Surrogate-model predictions

At the surrogate r2SCAN+rVV10 level, a film of MgTe2 (100) on BaHBr (001) shows a work of interfacial separation of 0.21 J m⁻².